ML-r2SCAN+rVV10 predicts that amorphous Zr55Sr45 oxide (remark: a learned potential made the glass) has a density of 4.89 g/cm³.

ML-DFT-r2SCAN gives non-crystalline Co–Fe–Zr–Ni (54 at.% Co, 19 at.% Fe, 18 at.% Zr and 9 at.% Ni) (remark: a learned potential made the glass) a density of 8.14 g/cm³.

ML-r2SCAN+rVV10 predicts that glassy LaHfMgAlO$_x$ (La:Hf:Mg:Al = 70:11:9:10) (remark: a learned potential made the glass) has a density of 6.22 g/cm³.

ML-r2SCAN+rVV10 predicts that amorphous In35Sn32Ga18Ir15 oxide (remark: a learned potential made the glass) has a density of 6.72 g/cm³.

ML-r2SCAN+rVV10 gives glassy Sn–Si–Te (23 at.% Sn, 30 at.% Si and 47 at.% Te) (remark: a learned potential made the glass) a density of 4.92 g/cm³.

ML-r2SCAN+rVV10 gives glassy MgInSnWO$_x$ (Mg:In:Sn:W = 35:30:27:8) (remark: a learned potential made the glass) a density of 5.92 g/cm³.

ML-r2SCAN+rVV10 gives glassy Si–Sb–Te–Se (14 at.% Si, 35 at.% Sb, 8 at.% Te and 43 at.% Se) (remark: a learned potential made the glass) a density of 4.75 g/cm³.

ML-r2SCAN+rVV10 gives glassy BaO–SiO2–Al2O3–Bi2O3 (46.9 mol% BaO, 41.3 mol% SiO2, 6.1 mol% Al2O3, 5.6 mol% Bi2O3) (remark: a learned potential made the glass) a density of 4.61 g/cm³.

ML-r2SCAN+rVV10 gives glassy SiCaBO$_x$ (Si:Ca:B = 38:34:28) (remark: a learned potential made the glass) a density of 2.58 g/cm³.

ML-r2SCAN+rVV10 gives amorphous Sn34In31Si18Ni17 oxide (remark: a learned potential made the glass) a density of 5.80 g/cm³.

ML-r2SCAN+rVV10 predicts that amorphous Hf61Al39 oxynitride with 14% N (remark: a learned potential made the glass) has a density of 7.64 g/cm³.

ML-r2SCAN+rVV10 predicts that glassy Sn–Te–Se (8 at.% Sn, 19 at.% Te and 73 at.% Se) (remark: a learned potential made the glass) has a density of 4.72 g/cm³.

ML-r2SCAN+rVV10 predicts that amorphous In58Hf24Sn18 oxide (remark: a learned potential made the glass) has a density of 7.46 g/cm³.

ML-r2SCAN+rVV10 gives amorphous Mo67Y22Mg11 oxide (remark: a learned potential made the glass) a density of 4.97 g/cm³.

ML-r2SCAN+rVV10 predicts that glassy P–Se–S (7 at.% P, 84 at.% Se and 9 at.% S) (remark: a learned potential made the glass) has a density of 3.89 g/cm³.

ML-r2SCAN+rVV10 gives glassy NbHfTaO$_x$ (Nb:Hf:Ta = 63:22:15) (remark: a learned potential made the glass) a density of 5.61 g/cm³.

ML-r2SCAN+rVV10 gives amorphous Ge28Si17Ba40Se15 (remark: a learned potential made the glass) a density of 4.83 g/cm³.

ML-r2SCAN+rVV10 gives glassy HfNaO$_x$ (Hf:Na = 93:7) (remark: a learned potential made the glass) a density of 9.20 g/cm³.

ML-r2SCAN+rVV10 predicts that glassy SnMgZnO$_x$ (Sn:Mg:Zn = 51:25:24) (remark: a learned potential made the glass) has a density of 5.77 g/cm³.

ML-r2SCAN+rVV10 gives glassy TePbAlBiO$_x$ (Te:Pb:Al:Bi = 61:19:10:10) (remark: a learned potential made the glass) a density of 6.24 g/cm³.

ML-r2SCAN+rVV10 gives glassy HfAlYO$_x$ (Hf:Al:Y = 36:33:31) (remark: a learned potential made the glass) a density of 6.38 g/cm³.

ML-DFT-r2SCAN gives amorphous P82Ti14Al4 (remark: a learned potential made the glass) a density of 3.46 g/cm³.

ML-r2SCAN+rVV10 predicts that amorphous Co51Si25Al17Ta7 oxide (remark: a learned potential made the glass) has a density of 4.32 g/cm³.

ML-DFT-r2SCAN predicts that non-crystalline Ni–Zr–B (66 at.% Ni, 26 at.% Zr and 8 at.% B) (remark: a learned potential made the glass) has a density of 8.07 g/cm³.

ML-r2SCAN+rVV10 gives glassy Ti–Te–Se (11 at.% Ti, 39 at.% Te and 50 at.% Se) (remark: a learned potential made the glass) a density of 4.95 g/cm³.

ML-r2SCAN+rVV10 predicts that glassy Ge–Sb–Te–Se (15 at.% Ge, 9 at.% Sb, 17 at.% Te and 59 at.% Se) (remark: a learned potential made the glass) has a density of 4.70 g/cm³.

ML-DFT-r2SCAN gives non-crystalline Ti–Nb (89 at.% Ti and 11 at.% Nb) (remark: a learned potential made the glass) a density of 5.06 g/cm³.

ML-r2SCAN+rVV10 predicts that glassy Ge–Te–Se (42 at.% Ge, 36 at.% Te and 22 at.% Se) (remark: a learned potential made the glass) has a density of 5.11 g/cm³.

ML-r2SCAN+rVV10 gives amorphous W23Sn11Te66 (remark: a learned potential made the glass) a density of 6.91 g/cm³.

ML-r2SCAN+rVV10 predicts that glassy Al-Zr-O-N (cation ratio Al:Zr = 95:5, N/(N+O) = 0.25) (remark: a learned potential made the glass) has a density of 3.28 g/cm³.

ML-r2SCAN+rVV10 gives amorphous Ta85Si15 oxide (remark: a learned potential made the glass) a density of 6.69 g/cm³.

ML-r2SCAN+rVV10 gives glassy HfAlNbO$_x$ (Hf:Al:Nb = 47:32:21) (remark: a learned potential made the glass) a density of 6.71 g/cm³.